Surrogate-model predictions (not first-principles results).

Formula & Symmetry & Case & Theory & Tunnelling percent of conductivity \\
\hline
CuCd(SeO$_4$)$_2$ & P2$_1$/c & temperature: 300 K & ML-r2SCAN meta-GGA & 19.3 \\
BaMgF$_4$ (barium magnesium tetrafluoride) & P4/mmm & temperature: 300 K & ML-r2SCAN meta-GGA & 16.4 \\
Rb$_3$InS$_3$ & C2/m & temperature: 300 K & ML-r2SCAN+rVV10 & 26.3 \\
AgIn$_2$SbS$_2$ & Cmc2$_1$ & temperature: 300 K & ML-r2SCAN+rVV10 & 6.5 \\